Estimated by a model fitted to DFT

* ThCl4 (101) [I41/amd] deposited on SrS2 (112) [I4/mcm]: ML-estimated r2SCAN+rVV10 ideal work of separation (W_sep) 0.71 J/m^2
* Ta3B2 (110) [P4/mbm] deposited on Rh (100) [Fm-3m]: ML-estimated r2SCAN+rVV10 ideal work of separation (W_sep) 6.3 J/m^2
* Ta2GaC (0001) [P63/mmc] deposited on Bi (0001) [R-3m]: ML-estimated r2SCAN+rVV10 ideal work of separation (W_sep) 1.58 J/m^2
* Pb (111)/NaTaO3 (001) interface: ML-estimated r2SCAN+rVV10 (remark: this method failed a lab check: a work of adhesion's change between two substrates) separation work 0.37 J/m^2
* ZrB2 (10-11) [P6/mmm] deposited on VP (10-10) [P63/mmc]: ML-estimated r2SCAN+rVV10 ideal work of separation (W_sep) 2.77 J/m^2
* SrS2 (001) [I4/mcm] deposited on LiF (100) [Fm-3m]: ML-estimated r2SCAN+rVV10 ideal work of separation (W_sep) 0.22 J/m^2
* HfIr3 (100) [Pm-3m] deposited on Sr2Si (001) [Pnma]: ML-estimated r2SCAN+rVV10 (remark: this method failed a lab check: work of separation) ideal work of separation (W_sep) 3.27 J/m^2
* Pt6Si5 (001) [P21/m] deposited on AuSn (10-10) [P63/mmc]: ML-estimated r2SCAN+rVV10 ideal work of separation (W_sep) 1.84 J/m^2